# Predictions of a model fitted to DFT for real and hypothetical materials

Mg3BeS4 (space group I-42m), temperature: 300 | ML-r2SCAN+rVV10 | isotropic average of the lattice thermal conductivity tensor at 300 K without isotopic disorder (phonon Boltzmann equation, r2SCAN meta-GGA): 22.7 W m⁻¹ K⁻¹
Bi5PS6 (space group C2/m) | ML-r2SCAN | isotropic average of the lattice thermal conductivity tensor at 300 K without isotopic disorder (phonon Boltzmann equation, r2SCAN meta-GGA): 1.12 W m⁻¹ K⁻¹